* non-crystalline BiSe (atomic ratio Bi:Se = 40:60): ML-r2SCAN+rVV10 (remark: a learned potential made the glass) formation energy E_f -0.3 eV per atom